At the ML-r2SCAN level, the (110) surface of Ac2HfTe3S2 (space group I4/m) shows an ionisation energy of 5.3 eV. According to ML-BEEF-vdW, on RPBE's structures, a tetragonal BiAu<sub>2</sub>Ca<sub>2</sub>(201) slab (space group P4/mbm) has an E<sub>ads</sub>(C) from BEEF-vdW of 3.9 eV. According to an ML model of a learned potential, amorphous Al70Si26Ta4 oxide has a mass density (ρ) of 3.0 g/cm³. At the ML-r2SCAN+rVV10 level, Hg2Te3I (space group C2/c) shows a m<sub>h</sub>* of 0.9 m0.